Estimated by a model fitted to DFT

compound, space group, system, functional, result
monoclinic ZrO2, P21/c, As on Zr's site next to Si on Zr's site, ML-predicted HSE06 hybrid DFT, pair binding energy for As(Zr)′ + Si(Zr)× → (As(Zr)-Si(Zr))′ (positive if bound) 0.51 eV
hafnium(IV) oxide (HfO2), No. 29, Ti–Nb defect pair (TiHf–NbHf), ML-HSE06 hybrid DFT, pair binding energy for Nb(Hf)′′ + Ti(Hf)′′ → (Nb(Hf)-Ti(Hf))′′′′ (positive if bound) -0.34 eV
4H-carborundum, -, Sr–Si defect pair (SrSi–SiC), estimated HSE06 hybrid DFT, pair binding energy for neutral pair from neutral constituents (positive if bound) 1.11 eV
alpha-Al2O3, R-3c, Ta on Al's site next to interstitial Mn, ML-predicted HSE06 hybrid DFT, pair binding energy for neutral pair from neutral constituents (positive if bound) 1.46 eV